Machine-learning estimates, not calculations

Calculations on interstitial C next to interstitial Cr in diamond cubic Si [Fd-3m] with surrogate HSE06 (remark: shallow levels aren't counted) yield a trap depth Ec − Et (0/1+) of 0.89 eV. With ML-HSE06, we obtain for Bi_i migration in zinc blende GaAs (singly positive) a migration barrier of 1.08 eV. Calculations on the La_Hf-Li_Hf associate in m-HfO2 with ML-predicted HSE06 (remark: shallow levels aren't counted) yield a trap level Et − Ev (4−/2−) of 2.29 eV. With estimated HSE06, we obtain for the Va_Hf-N_i associate in HfZrO4 [No. 7] (an ordered alloy) a complex binding energy for Va_Hf^4- + N_i^1- ⇌ (Va_Hf–N_i)^5- (energy released on pairing) of -0.08 eV. With surrogate HSE06, we obtain for the O_Mg-F_i associate in rock salt MgO a complex binding energy for O_Mg^2- + F_i^1- ⇌ (O_Mg–F_i)^3- (energy released on pairing) of 0.57 eV. Calculations on Re_i migration in wurtzite GaN (triply positive) with ML-estimated HSE06 yield a migration barrier of 1.52 eV. Calculations on the Br_O-N_O associate in θ-Al2O3 [No. 12] with ML-predicted HSE06 yield a complex binding energy for neutral defects (energy released on pairing) of 4.48 eV. With surrogate HSE06, we obtain for S on N's site next to interstitial Na in wurtzite AlN [P63mc] (remark: shallow levels aren't counted) a trap level Et − Ev (0/1+) of 4.81 eV. Calculations on P on Ti's site next to Si on O's site in anatase TiO2 [I41/amd] with surrogate HSE06 (remark: shallow levels aren't counted) yield a trap level Et − Ev (5+/7+) of 2.06 eV. With estimated HSE06, we obtain for Ni_i migration in β-Ga2O3 (net charge 0) a migration barrier of 0.31 eV. Calculations on N_i migration in zinc blende BAs (net charge 0) with ML-estimated HSE06 yield a migration barrier of 1.59 eV. With ML-estimated HSE06, we obtain for the Ta_In-Va_O associate in bixbyite In2O3 [No. 206] a complex binding energy for Fermi level at the conduction band minimum (energy released on pairing) of -0.44 eV.